Fe(110) on W-ended W2B(001) (CuAl2 structure) by ML-r2SCAN+rVV10 (remark: this method failed a lab check) → work of separation 5.48 J/m²
Mo(110)/TaC(001) (rock salt structure) interface by ML-r2SCAN+rVV10 (remark: this method failed a lab check) → work of separation 3.85 J/m²
Tl(0001)/CaZrO₃(001) (orthorhombic perovskite structure) interface by ML-r2SCAN+rVV10 (remark: this method failed a lab check) → work of separation 0.55 J/m²
K(110)/SrVO₃(110) (cubic perovskite structure) interface by ML-r2SCAN+rVV10 (remark: this method failed a lab check) → work of separation 0.87 J/m²
TiAl(101)/Mo₂N(001) (anti-anatase structure) interface by ML-r2SCAN+rVV10 (remark: this method failed a lab check) → work of separation 3.71 J/m²
Ta(110) on BN(0001) (layered boron nitride structure) by ML-r2SCAN+rVV10 (remark: this method failed a lab check) → work of separation 0.43 J/m²
Tl(0001)/Ni₂Si(101) (Co2Si structure) interface by ML-r2SCAN+rVV10 (remark: this method failed a lab check) → work of separation 1.72 J/m²
Pt(001)/Li₂SiO₃(100) (lithium metasilicate structure) interface by ML-r2SCAN+rVV10 (remark: this method failed a lab check) → work of separation 0.71 J/m²
TiAl(101)/MoSi₂(001) (molybdenum disilicide structure) interface by ML-r2SCAN+rVV10 (remark: this method failed a lab check) → work of separation 3.67 J/m²
Cd(0001)/Li₂CO₃(001) (zabuyelite structure) interface by ML-r2SCAN+rVV10 (remark: this method failed a lab check) → work of separation 0.32 J/m²
Sc(0001)/TiN(110) (rock salt structure) interface by ML-r2SCAN+rVV10 (remark: this method failed a lab check) → work of separation 4.00 J/m²
Os(0001)/KCl(110) (rock salt structure) interface by ML-r2SCAN+rVV10 (remark: this method failed a lab check) → work of separation 0.51 J/m²
Pd(111)/Al-terminated Ti₂AlN(0001) (211 MAX structure) interface by ML-r2SCAN+rVV10 (remark: this method failed a lab check) → work of separation 4.72 J/m²
Pd(111)/WC-terminated W₂C(110) (ζ-Fe2N structure) interface by ML-r2SCAN+rVV10 (remark: this method failed a lab check) → work of separation 4.34 J/m²
Os(0001)/Sr-terminated SrZrO₃(101) (orthorhombic perovskite structure) interface by ML-r2SCAN+rVV10 (remark: this method failed a lab check) → work of separation 0.98 J/m²
Cu(111)/TiAl-terminated Ti₃AlN(111) (antiperovskite structure) interface by ML-r2SCAN+rVV10 (remark: this method failed a lab check) → work of separation 4.03 J/m²